Estimated by a model fitted to DFT

a film of tetragonal Sn (110) on rhombohedral Y6WO12 (10-11) was studied in ML-predicted r2SCAN+rVV10 (remark: this method failed a lab check: work of separation), where its work of separation equals 1.14 J m-2.
Within ML-predicted r2SCAN+rVV10, a film of tetragonal Hf2Si (211) on cubic HfC (100) is found to have a work of separation of 2.6 J m-2.
a film of orthorhombic CaCl2 (010) on trigonal SrZn2As2 (10-11) was studied in ML-predicted r2SCAN+rVV10, where its work of separation equals 0.39 J m-2.
C2/m NbAs2(20-1) on Pbca ZnAs(001) was studied in ML-predicted r2SCAN+rVV10 (remark: this method failed a lab check: work of separation), where its work of separation equals 1.2 J m-2.
a film of tetragonal Sn (110) on tetragonal Zr2Ni (211) was studied in ML-predicted r2SCAN+rVV10, where its work of separation equals 2.73 J m-2.
a film of orthorhombic TaB (001) on rhombohedral GaF3 (0001) was studied in ML-predicted r2SCAN+rVV10 (remark: this method failed a lab check: work of separation), where its work of separation equals 2.94 J m-2.
Within ML-predicted r2SCAN+rVV10, C2/m PaOBr3(10-1) on Fm-3m BaO(100) is found to have a work of separation of 0.35 J m-2.
a film of hexagonal PtSn (10-10) on orthorhombic Pd7Se4 (110) was studied in ML-predicted r2SCAN+rVV10, where its work of separation equals 2.01 J m-2.
the TiAl-terminated Ti3AlC (001)–Ce (111) interface was studied in ML-predicted r2SCAN+rVV10 (remark: this method has passed no lab check, and failed one on pairs that react), where its work of separation equals 2.56 J m-2.
a film of orthorhombic ZrPtGe (001) on monoclinic LaNbO4 (22-1) was studied in ML-predicted r2SCAN+rVV10 (remark: this method failed a lab check: work of separation), where its work of separation equals 1.59 J m-2.
the NiGe (210)–Ta (110) interface was studied in ML-predicted r2SCAN+rVV10 (remark: this method has passed no lab check, and failed one on pairs that react), where its work of separation equals 3.56 J m-2.
a film of monoclinic Co2Al9 (011) on monoclinic BaBiO3 (001) was studied in ML-predicted r2SCAN+rVV10 (remark: this method failed a lab check: work of separation), where its work of separation equals 2.8 J m-2.
a film of rhombohedral PtCoO2 (11-20) on trigonal MgAl2C2 (0001) was studied in ML-predicted r2SCAN+rVV10 (remark: this method failed a lab check: work of separation), where its work of separation equals 2.57 J m-2.
a film of monoclinic Co2Al9 (101) on hexagonal Mg (0001) was studied in ML-predicted r2SCAN+rVV10, where its work of separation equals 2.04 J m-2.
Within ML-predicted r2SCAN+rVV10, a film of hexagonal Mg (0001) on rhombohedral Sr2NI (11-20) (remark: this method failed a lab check: work of separation) is found to have a work of separation of 0.66 J m-2.
a film of cubic Ir (100) on tetragonal YSi2 (101) was studied in ML-predicted r2SCAN+rVV10, where its work of separation equals 4.94 J m-2.
a film of cubic SrCl2 (110) on cubic Th3Sb4 (110) was studied in ML-predicted r2SCAN+rVV10, where its work of separation equals 0.61 J m-2.
Within ML-predicted r2SCAN+rVV10, Fd-3m Bi2Ru2O7(111) on Fm-3m Pb(111) is found to have a work of separation of 1.32 J m-2.
Within ML-predicted r2SCAN+rVV10, a film of hexagonal Pt2Ge (10-11) on tetragonal CoPt (100) is found to have a work of separation of 3.66 J m-2.
Within ML-predicted r2SCAN+rVV10, a film of tetragonal Ca4Sb2O (001) on orthorhombic SrIn2O4 (001) is found to have a work of separation of 1.02 J m-2.
a film of trigonal CaMg2Sb2 (0001) on rhombohedral MgPdF6 (01-12) was studied in ML-predicted r2SCAN+rVV10, where its work of separation equals 2.82 J m-2.
Within ML-predicted r2SCAN+rVV10, a film of tetragonal MnPt (001) on rhombohedral PtTe (0001) is found to have a work of separation of 1.91 J m-2.
a film of cubic ErMg (111) on rhombohedral Pt3Te4 (0001) was studied in ML-predicted r2SCAN+rVV10, where its work of separation equals 2.56 J m-2.
a film of cubic LiI (110) on orthorhombic InVO4 (010) was studied in ML-predicted r2SCAN+rVV10, where its work of separation equals 1.15 J m-2.
Within ML-predicted r2SCAN+rVV10, a film of cubic HfN (100) on cubic Pd3Sn (100) is found to have a work of separation of 3.32 J m-2.
the VC (001)–Be (0001) interface was studied in ML-predicted r2SCAN+rVV10 (remark: this method has passed no lab check, and failed one on pairs that react), where its work of separation equals 2.6 J m-2.
Within ML-predicted r2SCAN+rVV10, a film of orthorhombic Ba3GeO (010) on tetragonal Cu2HgGeS4 (001) is found to have a work of separation of 1.04 J m-2.
Within ML-predicted r2SCAN+rVV10, a film of rhombohedral Bi2Se3 (0001) on monoclinic HgCdO2 (100) is found to have a work of separation of 0.41 J m-2.
a film of orthorhombic ScGe (001) on cubic Ni (100) was studied in ML-predicted r2SCAN+rVV10, where its work of separation equals 3.6 J m-2.
the ZrSi2 (001)–Pt3Sn (111) interface was studied in ML-predicted r2SCAN+rVV10 (remark: this method has passed no lab check, and failed one on pairs that react), where its work of separation equals 3.35 J m-2.
Ce(111) on LiYF4(101) (scheelite structure) was studied in ML-predicted r2SCAN+rVV10 (remark: this method failed a lab check: a work of adhesion's change between two substrates), where its work of separation equals 0.74 J m-2.
a film of cubic NiAl (111) on hexagonal NiAs (10-10) was studied in ML-predicted r2SCAN+rVV10, where its work of separation equals 2.56 J m-2.